ML estimates for real and hypothetical materials

[ML-r2SCAN+rVV10] interface between Y(0001) and Zr-terminated SrZrO3(101) (orthorhombic perovskite type) (remark: this method failed a lab check): work of separation = 1.9 J/m²
[ML-r2SCAN+rVV10] V2AlC(0001) (P63/mmc) deposited on MoO3(100) (Pnma) (remark: this method failed a lab check): work of separation = 3.7 J/m²
[ML-r2SCAN+rVV10] K2Bi2PuS6 in C2/m: predicted band gap = 0.9 eV
[ML-r2SCAN+rVV10] Ga3(NO4)2F3·7H2O in P-1, no. 2: predicted band gap = 4.1 eV
[ML-r2SCAN meta-GGA] fcc platinum, isolated Mn solute atom: heat of solution from its element = -2.2 eV
[ML-HSE06, on the structure from r2SCAN+U] Li4Ni3Sn3Nb2O16 in Cm, no. 8: electronic permittivity in HSE06 = 4.0
[an ML model of a dielectric-dependent hybrid + spin-orbit coupling] β-(In0.25Ga0.75)2O3/β-AlGaO3, strained to β-Al1.25In0.5Ga0.25O3 (001) (remark: this method failed a lab check): hole barrier from the first layer into the second = 0.2 eV
[ML-r2SCAN meta-GGA] GdZnPRu2Rh3 in P3m1: predicted band gap = 0.0 eV
[ML-r2SCAN with HSE06 band edges] Cu6TaNbS8 in F-43m, Cu vacancy, in the growth that favours it most (remark: further charges may be stable): formation energy with Fermi level in mid gap = 0.2 eV
[ML-HSE06 hybrid DFT] magnesium telluride (102) surface in P4/nmm, no. 129, from the bulk band edges: ionization energy = 5.7 eV
[ML-r2SCAN meta-GGA] amorphous SiO2–HfO2 dielectric stack incorporating a layer of Sc–Lu–O with cation fractions of 50% Sc and 50% Lu (remark: a learned potential made the glass; this method failed a lab check; the HfO2 is largely crystalline): threshold shift = -0.18 V
[ML-r2SCAN+rVV10] CaGdCuSe2S in Cmcm: static dielectric constant = 16
[ML-r2SCAN with hybrid band edges] GaN with an a-Ti0.5Ge0.5O1.45N0.36 overlayer (remark: a learned potential made the glass; this method failed a lab check): electron barrier = 0.9 eV
[ML-r2SCAN+rVV10] Ti4O5(001) (I4/m) deposited on Cu2HgSiS4(110) (Pmn21) (remark: this method failed a lab check): work of separation = 1.2 J/m²
[ML-r2SCAN+rVV10 with HSE06 band edges] P63/mmc LiO(10-10) on Fm-3m LiF(100): valence offset (film less substrate) = 4.4 eV
[ML-r2SCAN meta-GGA] YMgCuAu in F-43m, no. 216, neutral Mg vacancy, at the Mg-rich extreme: formation energy = 1.3 eV
[ML-HSE06 on a learned potential's paths] CaMn2O4 in Pbcn, Ca migration by the interstitial mechanism, charge: 2, path: the easiest: migration barrier = 0.8 eV
[ML-r2SCAN+U] NiFe(VO4)2 in P21/m, no. 11: formation energy = -1.9 eV/atom
[ML-r2SCAN meta-GGA] H solute in Cu at 700 K: free energy of segregation to grain boundaries = -0.2 eV
[ML-r2SCAN meta-GGA] YCu2Sn (0001) surface in P63/mmc, no. 194: work function = 3.1 eV
[ML-HSE06 + spin-orbit coupling] InGaAs (In content 31.25%)/AlAs, strained to In0.125Ga0.875As (001) (remark: this method failed a lab check): hole barrier from the first layer into the second = 0.6 eV
[ML-r2SCAN with HSE06 band edges] barium indium niobate in Fm-3m, no. 225, Al dopant on an In site, growth conditions giving the lowest defect formation energy (remark: further charges may be stable): formation energy with Fermi level in mid gap = 0.5 eV
[ML-r2SCAN meta-GGA] BaPdS (111) surface in P213, no. 198: ionization energy = 3.2 eV
[an ML model of a dielectric-dependent hybrid + spin-orbit coupling] Sr0.5Pb0.5Hf0.5Ge0.5O3/BaTi0.75Ge0.25O3, strained to SrSnO3 (001) (remark: this method failed a lab check): hole barrier from the first layer into the second = 0.6 eV
[ML-r2SCAN+rVV10] Hf2TiSe6 in C2/m, at 300 K: isotopically pure lattice thermal conductivity = 4 W/(m K)
[ML-r2SCAN+rVV10] Cu3AlP2 in P3m1, no. 156: formation energy = -0.2 eV/atom
[ML-r2SCAN+rVV10] MnAs(10-10) (P63/mmc) deposited on YTaO4(001) (P2/c), coincidence cell 3 (remark: this method failed a lab check): work of separation = 0.6 J/m²
[ML-r2SCAN+rVV10] Cs2Rb2CaScPb2S8 in P-1, no. 2: mean electron effective mass = 1.6 m_e
[an ML model of a dielectric-dependent hybrid + spin-orbit coupling] BaZr0.75Hf0.25O3/Ba0.5Sr0.5ZrO3, strained to LaYO3 (001) (remark: this method failed a lab check): electron barrier from the first layer into the second = 0.2 eV
[ML-r2SCAN+rVV10] amorphous PSiTiZrOx (P:Si:Ti:Zr = 51:29:11:9) (remark: a learned potential made the glass): formation energy = -2.7 eV/atom
[ML-r2SCAN+U] Y2Ni2O5 (001) surface in P21/m, no. 11: surface energy = 1.1 J/m2
[ML-r2SCAN meta-GGA] C20H18N4 in P-1, no. 2: mean lattice thermal conductivity with one isotope of each element at 300 K by the Boltzmann equation in r2SCAN = 1.9 W/(m K)